ML estimates for materials that may not exist:

| Formula | Functional | Interface dipole Δ [eV] |
|---|---|---|
| TiSi2(010) [Cmcm] grown on SiGe(110) | ML-r²SCAN+rVV10 | -1.09 |
| SrZrN2(10-14) grown on GdNbO4(110) | ML-r²SCAN+rVV10 | -0.11 |
| RbErS2(10-14) grown on AgGaTe2(110) | ML-r²SCAN+rVV10 | -1.30 |
| P42/nmc HfO2(001) on R-3m MgCN2(01-12) | ML-r²SCAN+rVV10 | 1.05 |
| Fd-3m Si(110) on R-3m BaSiF6(10-10) | ML-r²SCAN+rVV10 | 1.06 |
| Pt(110) grown on CuAlS2(101), lattice match 2 | ML-r²SCAN+rVV10 | 0.08 |
| HfSi2(010) grown on AgLaOS(102) | ML-r²SCAN+rVV10 | 0.45 |
| FeP2(001) grown on cubic LaAlO3(110) | ML-r²SCAN+rVV10 | 1.20 |
| Ti2AlN(0001) grown on MgB9N(0001) | ML-r²SCAN+rVV10 | 0.78 |
| Pnma SrSnO3(001) on R-3m BaSiF6(11-20) | ML-r²SCAN+rVV10 | 0.20 |
| YVO4(100) grown on Bi4Si3O12(110) | ML-r²SCAN+rVV10 | 0.59 |
| SrH2(011) grown on c-BN(110) | ML-r²SCAN+rVV10 | -2.05 |
| KBr(110) grown on SnO2(110), lattice match 3 | ML-r²SCAN+rVV10 | -2.06 |
| Im-3m W(110) on F-43m AlAs(111)A | ML-r²SCAN+rVV10 | 0.41 |
| PdAs2(110) grown on tetragonal HfO2(100) | ML-r²SCAN+rVV10 | 1.36 |
| I4/mmm Tb2O2Te(101) on P63mc GaN(11-20), fit 2 | ML-r²SCAN+rVV10 | -1.98 |
| P-3m1 Sc2C(0001) on Fd-3m Si(110) | ML-r²SCAN+rVV10 | -0.67 |
| TiSi2(021) [Cmcm] grown on La2Zr2O7(110) | ML-r²SCAN+rVV10 | 1.99 |
| InP(110) grown on MgPdF6(21-3-2), lattice match 2 | ML-r²SCAN+rVV10 | -2.63 |
| CdTe(111)B grown on BeSe(100) | ML-r²SCAN+rVV10 | -0.43 |
| Fm-3m Au(110) on Pnnm FeAs2(010) | ML-r²SCAN+rVV10 | 0.00 |
| NaCl(100) grown on Ge2Sb2Te5(0001) | ML-r²SCAN+rVV10 | -0.06 |
| SiC(110) [F-43m] grown on KSmS2(0001), lattice match 4 | ML-r²SCAN+rVV10 | 2.68 |
| LiBr(100) grown on LiF(100) | ML-r²SCAN+rVV10 | 1.00 |